According to ML-r2SCAN+rVV10 with HSE06 band edges, Al(111) on top of La₂Si₂O₇(001) (remark: this method failed a lab check) has a p-type Schottky barrier of 4.58 eV.
At the ML-r2SCAN+rVV10 with HSE06 band edges level, Au(110) on top of NaTmS₂(10-14) (remark: this method failed a lab check; 4f levels left out) shows a p-type Schottky barrier of 2.03 eV.
According to ML-r2SCAN+rVV10 with HSE06 band edges, SrSn₂As₂(0001) on top of CaS(100) (remark: this method failed a lab check) has a p-type Schottky barrier of 1.85 eV.
At the ML-r2SCAN+rVV10 with HSE06 band edges level, ZrRh₃(111) on top of Ge₂Sb₂Te₅(0001) (remark: this method failed a lab check) shows a p-type Schottky barrier of 0.30 eV.
At the ML-r2SCAN+rVV10 with HSE06 band edges level, Pd(110) on top of BP(110) (remark: this method failed a lab check) shows a p-type Schottky barrier of 0.67 eV.
At the ML-r2SCAN+rVV10 with HSE06 band edges level, NiSi₂(111) on top of B₆As(10-11) (remark: this method failed a lab check) shows a p-type Schottky barrier of 1.90 eV.
At the ML-r2SCAN+rVV10 with HSE06 band edges level, P63/mcm Mn5Ge3(0001) on P42/mnm SnO2(100) (remark: this method failed a lab check) shows a p-type Schottky barrier of 3.16 eV.
According to ML-r2SCAN+rVV10 with HSE06 band edges, Al(110) on top of BaMgF₄(010) (remark: this method failed a lab check) has a p-type Schottky barrier of 7.38 eV.
At the ML-r2SCAN+rVV10 with HSE06 band edges level, Im-3m Ta(110) on P-3m1 MgO2H2(0001) (remark: this method failed a lab check) shows a p-type Schottky barrier of 3.47 eV.
At the ML-r2SCAN+rVV10 with HSE06 band edges level, Pm-3m HfRu(100) on Fm-3m BaO(100) (remark: this method failed a lab check) shows a p-type Schottky barrier of 3.07 eV.
According to ML-r2SCAN+rVV10 with HSE06 band edges, Ru(10-11) on top of Ba₂BiSbO₆(11-20) (remark: this method failed a lab check) has a p-type Schottky barrier of 1.59 eV.
According to ML-r2SCAN+rVV10 with HSE06 band edges, Mg(10-10) on top of Sr₂TiO₄(001) (remark: this method failed a lab check) has a p-type Schottky barrier of 3.48 eV.
At the ML-r2SCAN+rVV10 with HSE06 band edges level, Nb₂GaC(0001) on top of AlN(10-10) (remark: this method failed a lab check) shows a p-type Schottky barrier of 3.22 eV.
At the ML-r2SCAN+rVV10 with HSE06 band edges level, Au(111) on top of LiF(100) (remark: this method failed a lab check) shows a p-type Schottky barrier of 4.88 eV.
According to ML-r2SCAN+rVV10 with HSE06 band edges, Ni₃Se₂(10-11) on top of La₂O₂Se(0001) (remark: this method failed a lab check) has a p-type Schottky barrier of 1.28 eV.
At the ML-r2SCAN+rVV10 with HSE06 band edges level, PtIn₂(110) on top of Zr₃GeO₈(001) (remark: this method failed a lab check) shows a p-type Schottky barrier of 4.24 eV.
According to ML-r2SCAN+rVV10 with HSE06 band edges, Cmcm NiB(010) on F-43m BAs(111)A, fit 3 (remark: this method failed a lab check) has a p-type Schottky barrier of 0.32 eV.
According to ML-r2SCAN+rVV10 with HSE06 band edges, Ra(110) on top of ZnTe(111)A, coincidence cell 4 (remark: this method failed a lab check) has a p-type Schottky barrier of 1.33 eV.
At the ML-r2SCAN+rVV10 with HSE06 band edges level, Fm-3m Co2MnSn(110) on R-3 BaSnF6(11-20) (remark: this method failed a lab check) shows a p-type Schottky barrier of 6.60 eV.
At the ML-r2SCAN+rVV10 with HSE06 band edges level, Cmcm TiSi2(021) on I4/mmm Pr2O2Te(102) (remark: this method failed a lab check; 4f levels left out) shows a p-type Schottky barrier of 1.03 eV.
At the ML-r2SCAN+rVV10 with HSE06 band edges level, Nb₂₁S₈(100) on top of Pb₂O₃(10-1) (remark: this method failed a lab check) shows a p-type Schottky barrier of 1.68 eV.
At the ML-r2SCAN+rVV10 with HSE06 band edges level, P63/mmc Ho(10-10) on R-3m Ba3V2O8(01-12), fit 3 (remark: this method failed a lab check; 4f levels left out) shows a p-type Schottky barrier of 4.84 eV.
According to ML-r2SCAN+rVV10 with HSE06 band edges, MgAu(110) on top of BiTaO₄(010) (remark: this method failed a lab check) has a p-type Schottky barrier of 3.13 eV.
According to ML-r2SCAN+rVV10 with HSE06 band edges, NiSi₂(111) on top of KH(110) (remark: this method failed a lab check) has a p-type Schottky barrier of 3.49 eV.